Ni<sub>3</sub>Sn<sub>4</sub> on top of Si(100), with interfacial Ir
functional: ML-r²SCAN
interface energy: 0.50 J/m²

ZrZn on top of InGaAs<sub>2</sub>(001)
functional: ML-r²SCAN
interface energy: -0.26 J/m²

Cs<sub>2</sub>SrTaO<sub>4</sub>F [Cmcm, no. 63]
functional: ML-r²SCAN
electron effective mass: 0.60 electron masses

Sb<sub>5</sub>H<sub>17</sub>C<sub>10</sub>IO<sub>3</sub> [P2<sub>1</sub>2<sub>1</sub>2<sub>1</sub>, no. 19], (110) surface, from the bulk band edges
functional: ML-r²SCAN+rVV10
ionization energy: 5.08 eV

PrScO<sub>3</sub>(100) covered by Ta<sub>2</sub>C(0001)
functional: ML-r²SCAN+rVV10
remark: this method failed a lab check
work of separation: 2.27 J/m²

arsenopyrite-type IrN<sub>2</sub>, point defect H<sub>i</sub>
functional: an ML model of the study of a defect (r²SCAN, against HSE06's band edges)
remark: further charges may be stable
defect's formation energy in mid-gap, under the growth that favours it: 2.79 eV

K(110)/MoB(110) interface
functional: ML-r²SCAN+rVV10
remark: this method failed a lab check
work of separation: 1.16 J/m²

In<sub>0.4375</sub>Al<sub>0.4375</sub>Ga<sub>0.125</sub>As/Al<sub>0.875</sub>Ga<sub>0.125</sub>As heterojunction, (001) orientation, at the in-plane lattice constant of Ge
functional: ML-HSE06 + spin-orbit coupling
remark: this method failed a lab check
hole barrier from the first layer into the second: 0.38 eV

KY<sub>3</sub>(SO<sub>4</sub>)<sub>2</sub>(OH)<sub>6</sub> [R-3m, no. 166]
functional: ML-r²SCAN+U
hole mass: 6.9 m_e

NaFeSe<sub>2</sub> [P3m1, no. 156], (10-15) surface, from the bulk band edges
functional: ML-r²SCAN
ionization energy: 5.17 eV

film of MgSb<sub>2</sub>O<sub>6</sub>(100) on InP(110)
functional: ML-r²SCAN+rVV10 with HSE06 band edges
valence offset (film less substrate): -2.61 eV

Fm-3m Ir(100) on Fm-3m RbCl(100)
functional: ML-r²SCAN+rVV10 with HSE06 band edges
remark: this method failed a lab check
electron barrier: 2.53 eV

Au(111)/ScN(001) interface
functional: ML-r²SCAN+rVV10
remark: this method failed a lab check
work of separation: 1.34 J/m²

KHoBeCl4F2 [P21/m]
functional: ML-r²SCAN
shear modulus: 10.7 GPa

Sm2(NH2)F5 [C2]
functional: ML-r²SCAN
remark: 4f levels left out
predicted band gap: 5.71 eV

CaNdNb2O3N3 [Pmc21]
functional: ML-HSE06
remark: 4f levels left out
predicted band gap: 2.72 eV